Estimates from a network trained on simulations for materials that may not exist

U3Fe2Au3 (space group P-62m) was studied in ML-r2SCAN meta-GGA, where its lowest plasmon frequency equals 13.2 eV.

Y4Rh5Mg (space group #12) was studied in ML-r2SCAN meta-GGA, where its lowest plasmon frequency equals 11.3 eV.

Within ML-r2SCAN meta-GGA, Y4CuBi3 (space group #25) is found to have a lowest plasmon frequency of 13.7 eV.

VOsIrZn (space group #216) was studied in ML-r2SCAN meta-GGA, where its lowest plasmon frequency equals 17.7 eV.